Estimates, from a fitted model

For each compound: ML-estimated formation energy [eV/atom]; ML-estimated bulk modulus [GPa]; ML-estimated thermal conductivity [W/mK]; ML-estimated melting point T_m [K]; ML-estimated hardness [GPa]
Y₄Be₂₃Ni₆ is -0.30, 120, 29.4, 1700, 11.7
V₂P₃Pt₁₃ is -0.46, 240, 9.3, 1600, 4.20
Sr₂SO₄ is -2.71, 63, 2.02, 1500, 3.53
Rh₂₃C₆ is 0.05, 270, 27.8, 1700, 3.90
I4₁/amd YAsS₄ is -1.02, 50, 3.17, 1200, 2.28
Hf₀.₆₈Al₀.₃₂N₁.₁₅ is -1.83, 230, 11.7, 2600, 22.7
SbSe₀.₂₅Te₀.₇₅I is -0.21, 22, 0.69, 690, 0.73
Sm₃B₅O₁₂ is -3.28, 160, 5.0, 1700, 11.6
RbIF2 is -1.95, 17, 0.96, 570, 0.79
Na₂CoBr₄ is -1.35, 17, 0.96, 710, 0.74
Ag₃Se₂ is -0.11, 58, 0.384, 960, 0.448
Li₂ZnAg₂Cl₆ is -1.36, 27, 0.465, 590, 0.70
Fe₅O₈ is -1.70, 220, 11.4, 1800, 8.3
Nd4Ti3O12 is -3.63, 170, 2.04, 2100, 8.6
EuIO₄ is -1.83, 70, 2.48, 1200, 4.15
Re0.75Cr0.25O2 is -1.81, 240, 10.1, 1800, 13.7
K₂NaLuCl₆ is -2.42, 21, 1.17, 990, 0.62
SePd₅ is -0.12, 150, 12.4, 1300, 1.98
Y₅B₃ is -0.38, 69, 13.5, 1600, 3.66
Ca2O8S3 is -2.15, 40, 3.07, 960, 2.70
Cs₂RbGdBr₆ is -2.15, 14, 0.60, 1000, 0.53
P2₁/c Ba₂Na₂O₃ is -2.26, 56, 1.32, 1400, 2.91
Cmcm ReGe is -0.06, 220, 11.7, 1800, 7.7
Mn₃SiO is -0.86, 130, 4.36, 1500, 7.9
Cs₂KSmCl₆ is -2.48, 17, 0.72, 1100, 0.61
Pm3̄m EuAl is -0.40, 35, 7.2, 1300, 1.52
InF₂ is -2.43, 38, 2.58, 770, 2.73
SmEu₃Br₁₂ is -2.07, 24, 0.90, 900, 0.96
Ba4V3In3Si6O28 is -2.85, 90, 1.96, 1600, 6.2
Li₂Mo₂S₂O₁₁ is -1.82, 30, 2.17, 760, 2.67
Sc₂Zr₂O₇ is -3.79, 180, 2.49, 2400, 13.3
LaGe3 is -0.58, 67, 18.0, 1400, 2.19